Formula	Space group	Functional	R(450 nm) [%]
Zn$_{5}$Pt$_{2}$Mg	Immm, No. 71	ML-DFT-r2SCAN	57.7
W$_{3}$Ta$_{4}$Ti	P4/mmm, No. 123	ML-DFT-r2SCAN	47.4
Sn$_{3}$PtPd$_{12}$	P4/mmm, No. 123	ML-DFT-r2SCAN	59.5
Zn$_{2}$Rh$_{4}$FeY	Amm2, No. 38	ML-DFT-r2SCAN	55.6
Zr$_{2}$Sb$_{4}$Ga$_{3}$	I-42m, No. 121	ML-DFT-r2SCAN	58.5
ThGa$_{2}$Al$_{4}$	P6$_{3}$/mmc, No. 194	ML-DFT-r2SCAN	73.2
Ga$_{3}$Al$_{2}$Mg$_{3}$	Cmcm, No. 63	ML-DFT-r2SCAN	75.5
HfMn$_{9}$Si$_{2}$W$_{6}$	R-3m, No. 166	ML-DFT-r2SCAN	55.3
AuPt$_{6}$InY$_{2}$	Ama2, No. 40	ML-DFT-r2SCAN	55.1
Co3Rh4Ge	P4/mmm	ML-DFT-r2SCAN	60.1
IrNi$_{2}$Li	Cmcm, No. 63	ML-DFT-r2SCAN	62.4
CuBaSi$_{3}$	P6/m, No. 175	ML-DFT-r2SCAN	50.2